These calculated values have been blurred a little, so none is exact

* monoclinic HfO2 in P21/c, F_O-V_Hf complex: approximate HSE06 (remark: the host may rearrange around F_O–v_Hf(+1); the host may rearrange around v_Hf(0)) binding energy (positive if they attract) (F_O(+1) + v_Hf(0) → F_O–v_Hf(+1)) 0.52 eV
* ZnS in F-43m, Be hopping via vacancies, zinc-blende, on Zn's site, paired with a vacancy of Zn, charge -2: approximate r2SCAN kinetic barrier to long-range diffusion (in all three dimensions) 1.49 eV
* crystalline InGaZnO4, with Ga and Zn ordered in rows, Al on the Zn sublattice and an extra O atom between lattice sites on neighbouring sites: approximate HSE06 neutral complex dissociation energy 0.68 eV
* cubic InP in F-43m, O_P-V_In pair: approximate HSE06 (remark: O_P–v_In(+2) can rearrange into a lower defect; O_P–v_In can rearrange into a lower defect; the host may rearrange around O_P–v_In(+2)) transition level above valence band (+2/0) 0.26 eV
* diamond cubic Si, phosphorus substituting for silicon paired with the silicon vacancy: approximate HSE06 E_B (neutral) 1.39 eV
* bulk 2H-MoS2, Cl on S's site next to Ta on Mo's site: approximate HSE06 binding energy for Cl_S(+1) + Ta_Mo(-1) → Cl_S–Ta_Mo(0) 0.74 eV
* diamond, As on C's site next to Mg on C's site: approximate HSE06 pair binding energy for a Fermi level at mid-gap 2.45 eV
* Hf0.5Zr0.5O2 in hafnia's polar orthorhombic form, with Hf and Zr in alternate (001) planes, substitutional Y on the Zr sublattice beside a Sr atom occupying a Hf site: approximate HSE06 (remark: the host may rearrange around Sr_Hf–Y_Zr(0)) binding energy with pair and constituents neutral 0.4 eV
* baddeleyite (ZrO2), complex of yttrium at a zirconium site and yttrium replacing a zirconium atom: approximate HSE06 binding energy of the 0 complex 1.55 eV
* Al2O3, diffusing Br interstitials in charge state -1, corundum: approximate r2SCAN migration barrier (in all three dimensions) 2.12 eV
* zinc-blende GaAs, first-neighbour pair formed by one N atom in place of a host As atom and interstitial Li: approximate HSE06 (remark: the host may rearrange around N_As–Li_i(-1)) ε(+1/-1) above the valence band maximum 1.05 eV
* 4H-SiC in P63mc, C vacancy next to the N-on-C substitution: approximate HSE06 ε(+3/+2) referenced to the valence band edge 0.53 eV
* α-quartz SiO2, Ga on Si's site next to S on O's site: approximate HSE06 pair binding energy (Ga_Si(-1) + S_O(0) → Ga_Si–S_O(-1)) 1.23 eV
* wurtzite ZnO, H interstitial next to an empty Zn lattice site: approximate HSE06 neutral binding energy 4.02 eV
* wurtzite AlN in P63mc, complex of an empty N lattice site and the O_N substitutional defect at nearest-neighbour separation: approximate HSE06 binding energy (positive if they attract) (Fermi level at the conduction band's bottom) 1.22 eV
* fluorite CaF2, nearest-neighbour pair of a vacancy left by a missing Ca atom and a single O atom replacing F: approximate HSE06 (remark: O_F–v_Ca(-3) may not be converged; O_F–v_Ca can rearrange into a lower defect) binding energy associated with O_F(-1) + v_Ca(-2) → O_F–v_Ca(-3) -1.92 eV
* β-Ga2O3, Li on the Ga sublattice in the first coordination shell of Cl occupying one O site: approximate HSE06 (remark: the host may rearrange around Cl_O–Li_Ga(+2)) +2/+1 thermodynamic level below the CBM 3.65 eV
* wurtzite BeO in P63mc, hydrogen interstitial: approximate HSE06 +1/-1 transition level relative to the CBM (downward) 3.48 eV
* bulk hexagonal BN, Mg replacing a B atom beside C at a B site: approximate HSE06 charge-neutral pair binding energy 3.63 eV
* hafnon, HfSiO4, interstitial In atoms with charge +3: approximate r2SCAN migration barrier (along [0 0 1]) 1.04 eV
* SiGe, ordered as zinc blende (the real alloy is random), complex of B replacing a Si atom and a vacant Ge site: approximate HSE06 (remark: B_Si–v_Ge(-1) can rearrange into a lower defect; B_Si(-1) can rearrange into a lower defect; v_Ge(0) can rearrange into a lower defect) binding energy of the -1 complex 0.41 eV
* α-SnO, nearest-neighbor pair of N at an O site and substitutional F on the O sublattice: approximate HSE06 binding energy for F_O(+1) + N_O(-1) → F_O–N_O(0) -0.02 eV
* quartz-type GeO2, first-neighbour pair formed by one Y atom in place of a host Ge atom and the Al_Ge substitutional defect: approximate HSE06 (remark: Al_Ge–Y_Ge can rearrange into a lower defect; Y_Ge can rearrange into a lower defect) binding energy (positive if they attract) (Al_Ge(-1) + Y_Ge(-1) → Al_Ge–Y_Ge(-2)) -1.07 eV
* zinc-blende AlAs in F-43m, substitutional Te on the As site adjacent to O at a site normally held by As: approximate HSE06 (remark: the host may rearrange around O_As–Te_As(0)) binding energy (Fermi level at mid-gap) 0.19 eV
* wurtzite GaN, nearest-neighbor pair of a Zn_Ga substitution and manganese substituting for gallium: approximate HSE06 transition level above valence band (0/-1) 1.07 eV